To the reader: each result here is what a machine-learned model estimates the named functional would give, not a calculation or measurement. Some random noise has been added.

Checked the ML-HSE06 neutral binding energy (referenced to the two isolated neutral defects, positive if pairing is favoured) for the first-neighbour pair formed by an adsorbed Li atom and one S atom in place of a host Se atom in monolayer WSe2 and got about 0.8 eV.
At the ML-HSE06 level, the pair binding energy (neutral charge states, negative if unbound) for an extra Pt atom between lattice sites and F at an interstitial site side by side in CdTe is about 1.49 eV.
For a single F interstitial at the junction of TiGe2 and Si(111) (remark: an idealized interface), we find the ML-r2SCAN energy of segregation (dopant at the optimal interface site minus dopant in the semiconductor) to be about -1.3 eV.
In the case of a single Mn interstitial and Ta on a host lattice site in adjacent positions in the silicon lattice, the neutral-pair binding energy (positive when the pair is more stable than its separate neutral parts) from ML-HSE06 is about 1.99 eV.
The ML-r2SCAN+rVV10 relaxed work of separation for Bi(0001)/anti-rutile-type Ti2N(111) with H impurities at 2.3e14 cm⁻² between film and substrate (remark: this method has passed no lab check, and failed one on pairs that react) is about 0.84 J/m2.
The table lists the ML-r2SCAN interface segregation energy (lowest-energy interface site minus semiconductor bulk site) for the S_i defect at the junction of amorphous Hf0.5Zr0.5O1.45N0.36 and Si(001) (remark: an idealized interface; a learned potential made the glass) as -1.5 eV.
What does ML-HSE06 give for the neutral-interstitial binding energy of the Pd interstitial held at the Te3V cluster in Ge? 1.06 eV.
Result for Sb on a host lattice site where LaB6 meets Si(001) (remark: an idealized interface), ML-r2SCAN level, bulk-to-interface segregation energy: -1.6 eV.
System: one Cu atom in an interstitial position at the interface of YPb3 (relaxed from COD 1522335) on Ge(001) (remark: an idealized interface); functional: ML-r2SCAN; segregation energy: -1.97 eV.
As for H at an interstitial site at the interface between V3Ge and Si(001) (remark: an idealized interface), the dopant segregation energy with ML-r2SCAN comes out at -1.0 eV.
ML-r2SCAN energy of segregation (dopant at the optimal interface site minus dopant in the semiconductor) for the Cr_i defect placed at the amorphous HfO2-on-Si(001) interface (remark: an idealized interface; a learned potential made the glass): 0.25 eV.
When an interface holding a sheet density of 1.3e15 S atoms per cm² between Sb(0001) and CoSi2(110) (fluorite structure) (remark: this method has passed no lab check, and failed one on pairs that react) is treated with ML-r2SCAN+rVV10, the work of separation is 0.34 J/m2.
According to ML-HSE06, the binding energy (cost of moving the two defects far apart, all species neutral) for Nb at an interstitial site next to Nb at a site normally held by Ge in SiGe equals 1.8 eV.
Next is a single C interstitial at the buried interface of NbCrN-covered Si(001) (remark: an idealized interface), where ML-r2SCAN puts the interface segregation energy (lowest-energy interface site minus semiconductor bulk site) at about -2.7 eV.
